Approximate values: calculated results with some random noise added.

As for Pm-3m TmIn3(100) on Pa-3 ZnSe2(100) (remark: this method failed a lab check: a barrier's change between two metals on one substrate; 4f levels left out), the hole barrier with approximate r2SCAN+rVV10 with HSE06 band edges comes out at about 0.58 eV.
[approximate DFT-r2SCAN] The vacancy formation energy for vacancy-mediated Zn diffusion on the W sublattice in W is 3.2 eV.
Evaluating the valence offset (film less substrate) for P21/c La2Si2O7(011) on Pnma LaScO3(100) with approximate r2SCAN+rVV10 with HSE06 band edges gives about -1.09 eV.
What does approximate DFT-HSE06 give for the segregation energy (from the interior of Si0.5Ge0.5) of the Si$_{0.5}$Ge$_{0.5}$/Si(111) heterojunction with Tl on an interfacial Ge or Si site (1.95×10¹⁴/cm²) (remark: the alloy is an ordered stand-in)? 0.1 eV.
Turning to vacancy-mediated Ti diffusion on the Rh sublattice in Rh, the approximate DFT-r2SCAN solute-vacancy binding energy (positive if they attract) amounts to -0.08 eV.
The approximate DFT-r2SCAN value of the shift of the band offsets (In0.5Ga0.5As less InP) for B incorporated on Ga or In sites at the In$_{0.5}$Ga$_{0.5}$As/InP(001) heterojunction interface (1.43×10¹⁴/cm²) is about 0.0 eV.
The value we adopt for the approximate r2SCAN+rVV10 with HSE06 band edges conduction offset (film less substrate) of HfO$_2$(110) [Fm-3m]/MgGeN$_2$(010) [Pna2$_1$] is 0.4 eV.
Turning to the Al host with Ag solute at T = 450 K, the approximate DFT-r2SCAN segregation energy at the deepest site amounts to about -0.28 eV.
Estimated hole barrier for TaNi2 on AlGaN2(10-10) (remark: this method failed its lab check) (approximate r2SCAN with HSE06 band edges): about 2.32 eV.
Evaluating the segregation energy (from the interior of In0.5Ga0.5As) for Sn in place of Ga or In at the interface of In0.5Ga0.5As on InP(001) (1.43×10¹⁴ per cm²) with approximate DFT-HSE06 gives about 0.01 eV.
The approximate DFT-r2SCAN data give the upper bound on the migration barrier (in all three dimensions) for migration of the C interstitial in ordered zinc-blende GaInAs$_2$ (charge state 0, unpaired electrons: 2) (remark: The search reached its limit of time before it had tried every likely hop, so a lower path is likelier than usual; In r2SCAN, with 0 unpaired electrons, a form that isn't compact lies up to 0.2 eV below the one that the barrier counts from; In r2SCAN, at the highest saddle, a mostly filled level lies 0.22 eV above the host's conduction edge, so with that method's gap the defect may not hold this charge there; In HSE06 the form with 0 unpaired electrons is 0.08 eV lower, and its own barrier is 0.68 eV) as 1.80 eV.
